Rough figures, taken from calculations and perturbed at random

Within approximate HSE, the O–Sn complex (Oᵢ–Sn_{Hf}) in monoclinic HfO₂ is found to have a transition level above valence band (+1/0) of 0.58 eV.